Surrogate-model predictions

According to estimated HSE06 hybrid DFT, La on Hf's site next to interstitial Mn in HfO2 (Pca21) (remark: shallow levels aren't counted) has a triple acceptor level (−2/−3) above Ev of 5.7 eV.
According to ML-HSE06 hybrid DFT, O on N's site next to interstitial vanadium (V, which isn't a vacancy) in wurtzite GaN (P63mc) has a binding energy of the complex for neutral defects (isolated defects minus complex) of 0.47 eV.
According to surrogate r2SCAN meta-GGA, interstitial Sb (Sb_i) diffusion in hexagonal silicon nitride (P6_3/m) (β-phase, charge state -1) has a migration barrier of 0.31 eV.
At the surrogate HSE06 hybrid DFT level, La on Zr's site next to Na on Zr's site in ZrSiO4 (I41/amd) shows a binding energy of the complex for neutral defects (isolated defects minus complex) of 0.64 eV.
According to ML-predicted HSE06 hybrid DFT, the V_Ti–Li_i pair in rutile (titanium dioxide) has a binding energy of the complex for V_Ti^× + Li_i^• -> (V_Ti–Li_i)^• (isolated defects minus complex) of 0.65 eV.
According to ML-estimated HSE06 hybrid DFT, Mn on Al's site next to interstitial N in wurtzite AlN (P63mc) (remark: shallow levels aren't counted) has a donor level (+1/0) above Ev of 1.63 eV.
At the surrogate HSE06 hybrid DFT level, the Si_Al–Si_Al pair in α-alumina (R-3c) shows a binding energy of the complex for Fermi level at the valence band maximum (isolated defects minus complex) of -0.4 eV.
According to ML-predicted HSE06 hybrid DFT, Co migration by the vacancy mechanism in SiC (P63mc) (4H, on Si's site, paired with a vacancy of Si, charge +1) has a migration barrier of 4.95 eV.
At the ML-r2SCAN meta-GGA level, interstitial Br (Br_i) diffusion in cadmium telluride (charge state +3) shows a migration barrier of 0.86 eV.
According to ML-HSE06 hybrid DFT, the Li_Ti–N_O pair in antiferrodistortive strontium titanate has a binding energy of the complex for Li_Ti′ + N_O^••••• -> (Li_Ti–N_O)^•••• (isolated defects minus complex) of 2.01 eV.
According to ML-HSE06 hybrid DFT, the K_In–Na_In pair in bixbyite indium oxide (Ia-3) has a binding energy of the complex for Fermi level at the conduction band minimum (isolated defects minus complex) of -1.35 eV.
According to ML-estimated r2SCAN meta-GGA, interstitial S (S_i) diffusion in rhombohedral lanthanum aluminate (R-3c) (rhombohedral, charge state 0) has a migration barrier of 1.18 eV.